Machine-learning estimates, not calculations

Compound & Theory & Work of interfacial separation [J m-2] \\
\hline
R-3m SrZrN2(10-14) on I4/mmm Ba2ZrS4(001) & estimated r²SCAN+rVV10 & 0.6 \\